Task: estimate the ML-r2SCAN result for iron cobalt silicide (Fe3CoSi2) in Pnma.
Answer: shear modulus 90 GPa

Task: estimate the ML-r2SCAN result for intermetallic Ru2IrGa3 in P4/mmm.
Answer: shear modulus 102 GPa

Q: What does ML-r2SCAN give for magnesium manganese niobium nitride (Mg2MnNbN4) in P2/m?
A: The shear modulus is 136 GPa.

Task: estimate the ML-r2SCAN result for Mo2GaB2 in Cmmm.
Answer: shear modulus 129 GPa

Task: estimate the ML-r2SCAN result for CsCdIn2As3 in P42/mmc.
Answer: shear modulus 19.0 GPa

Task: estimate the ML-r2SCAN+rVV10 result for Na3P in Pm-3m.
Answer: shear modulus 19.7 GPa

Task: estimate the ML-r2SCAN result for intermetallic La4WRh3 in P4/mmm.
Answer: shear modulus 21.0 GPa

Task: estimate the ML-r2SCAN+U result for ZnFe2Si2O8 in P21/c.
Answer: shear modulus 39.9 GPa